Surrogate-model predictions

Task: estimate the ML-estimated HSE06 result for Cd substituting for Hf directly beside Ba at a site normally held by Hf in ferroelectric orthorhombic HfO2.
Answer: binding energy of the complex formed via Ba_Hf(0) + Cd_Hf(-1) → Ba_Hf–Cd_Hf(-1) 1.05 eV

Task: estimate the surrogate HSE06 result for the nearest-neighbour pair of Re on the Al sublattice and Re substituting for Al in wurtzite AlN in P63mc.
Answer: stabilization energy of the pair in Re_Al(-1) + Re_Al(-1) → Re_Al–Re_Al(-2) 0.71 eV

Q: What does ML-predicted HSE06 give for a complex of substitutional Cl on the N sublattice and a P atom occupying a B site in hexagonal BN?
A: The binding energy with the Fermi level at the conduction band's bottom is 3.46 eV.

Q: What does ML-estimated HSE06 give for the 1NN complex of one Na atom in an interstitial position with an interstitial Na atom in c-Si?
A: The pair binding energy at total charge 0 is -0.03 eV.